# Machine-learning estimates for real and hypothetical materials (not first-principles results)

Calculations on amorphous Te-As-Ge (24 at.% As and 17 at.% Ge, balance Te) with ML-r²SCAN+rVV10 (remark: a learned potential made the glass) yield a formation energy of 0.09 eV/atom.
With ML-r²SCAN+rVV10, we obtain for amorphous silicon boron phosphorus oxide (Si0.61B0.24P0.15O1.955) (remark: a learned potential made the glass) a formation energy of -2.75 eV/atom.
With ML-r²SCAN+rVV10, we obtain for amorphous (La0.69Al0.31)2O3 (remark: a learned potential made the glass) a formation energy of -3.58 eV/atom.
With ML-r²SCAN+rVV10, we obtain for amorphous tin indium aluminum oxide (Sn0.45In0.32Al0.23O1.725) (remark: a learned potential made the glass) a formation energy of -2.07 eV/atom.